Estimated by a model fitted to DFT

- Pnma SrNbO3(010) on I-42d AgGaS2(101): estimated r2SCAN+rVV10 (remark: this method failed a lab check: work of separation) work of separation 1.21 J/m²
- Im-3m W(110) on Fd-3m ZrMo2(111): estimated r2SCAN+rVV10 work of separation 6.05 J/m²
- Cmcm ZrSi(001) on P-3m1 BaMg2P2(0001): estimated r2SCAN+rVV10 (remark: this method failed a lab check: work of separation) work of separation 1.16 J/m²
- Hf(0001) on an YVO$_4$(100) substrate: estimated r2SCAN+rVV10 (remark: this method failed a lab check: a work of adhesion's change between two substrates) work of separation 2.37 J/m²
- Cmcm NiB(010) on Fd-3m LaMg2(100): estimated r2SCAN+rVV10 work of separation 2.32 J/m²
- Pm-3m CoGa(110) on Fm-3m Fe3Si(100): estimated r2SCAN+rVV10 work of separation 3.81 J/m²
- Hf$_2$S(0001) (P6$_3$/mmc) deposited on Ta$_2$B(101) (I4/mcm): estimated r2SCAN+rVV10 work of separation 4.55 J/m²
- InSe(0001) (R3m) deposited on Hf$_2$N$_2$S(0001) (P$\bar{3}$m1): estimated r2SCAN+rVV10 work of separation 0.28 J/m²
- PbSe(100) (Fm$\bar{3}$m) deposited on Li$_3$TaO$_4$(001) (C2/c): estimated r2SCAN+rVV10 work of separation 0.58 J/m²
- Nb$_4$O$_5$(100) (P4$_2$/nmc) deposited on YGe$_3$(010) (Cmcm): estimated r2SCAN+rVV10 work of separation 2.54 J/m²
- P63mc BeO(10-10) on Pm-3m KMgF3(100): estimated r2SCAN+rVV10 work of separation 0.93 J/m²
- Fm-3m Pt(110) on Cmcm Sr3Sn2O7(100): estimated r2SCAN+rVV10 (remark: this method failed a lab check: work of separation) work of separation 1.42 J/m²